Approximate values from a learned model for real and hypothetical materials.

FeNiPdPt (I-4m2) was studied in ML-r2SCAN, where its Re(ε) at 633 nm equals -7.4.